Task: estimate the ML model of a learned potential result for a-Si–As–Se–S (6 at.% Si, 13 at.% As, 75 at.% Se and 6 at.% S).
Answer: density 3.84 g/cm3

Task: estimate the ML-r2SCAN+rVV10 result for a LiTa3O8(010)/Ca3BN3(110) stack (remark: this method failed a lab check).
Answer: interfacial work of separation 1.55 J/m^2

Q: What does ML-r2SCAN+U+rVV10 give for the (20-1) surface of HgGa2Cl8 (C2/m, no. 12)?
A: The specific surface energy is 0.10 J/m^2.

Task: estimate the ML model of the study of a defect (r2SCAN, against HSE06's band edges) result for the Bi_Pb defect in Pb2GaTaO6 (R3, no. 146) (remark: further charges may be stable).
Answer: ΔH_f of the defect at E_F = E_VBM + E_g/2 in its most favorable growth limit 0.03 eV